Estimated by a model fitted to DFT

Compound  Symmetry  Case  Theory  Result
β-Si3N4  -  nearest-neighbor pair of an O_i interstitial and a lithium atom occupying a silicon site  ML-HSE06  binding energy (positive if they attract) (between neutral defects) 1.85 eV
4H-SiC  P63mc  Be_i defect and an extra Na atom between lattice sites on neighbouring sites  ML-estimated HSE06  energy lowering upon pairing, Be_i(+2) + Na_i(+1) → Be_i–Na_i(+3) -0.71 eV
α-Al2O3  R-3c  B on Al's site next to Fe on Al's site  ML-HSE06  neutral complex dissociation energy 0.32 eV
β-Ga2O3  -  empty Ga lattice site in the first coordination shell of Li at an interstitial site  ML-estimated HSE06  Fermi-level-dependent binding energy at the host's own trapped hole's level -0.08 eV
monoclinic HfO2  -  complex of P replacing a Hf atom and an O vacancy  estimated HSE06  association energy for P_Hf(-2) + v_O(0) → P_Hf–v_O(-2) 1.68 eV
silicon  -  one Au atom in place of a host Si atom paired with a single Zn atom replacing Si at nearest-neighbour distance  estimated HSE06  Fermi-level-dependent binding energy at the conduction band's bottom 0.66 eV
zinc-blende GaAs  -  F-on-As substitution paired with Te on the As sublattice at nearest-neighbour distance  ML-HSE06  binding energy evaluated at the valence band's top -0.35 eV
quartz (SiO2)  P3221  Ga on O's site next to interstitial H  ML-estimated HSE06  fixed-charge binding energy for Ga_O(+1) + H_i(+1) → Ga_O–H_i(+2) 0.2 eV
wurtzite GaN  P63mc  Li substituting for Ga paired with a Sn_Ga substitution  ML-estimated HSE06  binding energy for Li_Ga(-2) + Sn_Ga(+1) → Li_Ga–Sn_Ga(-1) 1.01 eV
bixbyite Y2O3  -  N at a site normally held by O next to the Ni interstitial  ML-estimated HSE06  binding energy (positive if they attract) (N_O(0) + Ni_i(+2) → N_O–Ni_i(+2)) 0.72 eV
bixbyite In2O3  -  Na atom at an interstitial site beside Zr replacing an In atom  ML-predicted HSE06  binding energy (positive if they attract) (between neutral defects) -0.33 eV
wurtzite AlN  -  P_Al substitutional defect and substitutional Sn on the Al site on neighbouring sites  ML-HSE06  charge-neutral pair binding energy 1.02 eV